Surrogate-model predictions

monoclinic hafnium(IV) oxide (P2_1/c), N–vacancy complex (N_i–Vac_Hf) / ML-estimated HSE06 / binding energy E_b (positive if bound) for neutral defects 4.99 eV
diamond-cubic Ge (Fd-3m), Se on Ge's site next to Si on Ge's site / ML-estimated HSE06 / binding energy E_b (positive if bound) for Se_Ge (q = +2) + Si_Ge (q = 0) + 2 e⁻ → (Se_Ge–Si_Ge) (q = 0) 0 eV
cubic diamond (carbon), vacancy–Bi complex (Vac_C–Bi_C) / ML-predicted HSE06 / binding energy E_b (positive if bound) for Bi_C (q = +1) + Vac_C (q = -1) → (Bi_C–Vac_C) (q = 0) 10.12 eV
corundum (aluminum(III) oxide), Sc–F complex (Sc_Al–F_O) / ML-HSE06 / binding energy E_b (positive if bound) for F_O (q = -1) + Sc_Al (q = 0) → (F_O–Sc_Al) (q = -1) 1.28 eV
wurtzite GaN (P63mc), interstitial Ni next to interstitial vanadium (V, which isn't a vacancy) / surrogate HSE06 / binding energy E_b (positive if bound) for Ni_i (q = +1) + vanadium_i (q = +2) → (Ni_i–vanadium_i) (q = +3) -0.26 eV
beta-Si3N4 (P63/m), Zr on Si's site next to interstitial Li / ML-predicted HSE06 / binding energy E_b (positive if bound) for Zr_Si (q = 0) + Li_i (q = -1) → (Zr_Si–Li_i) (q = -1) 1.81 eV
4H-carborundum, W–Bi complex (W_Si–Bi_Si) / ML-HSE06 / binding energy E_b (positive if bound) for E_F at midgap -0.16 eV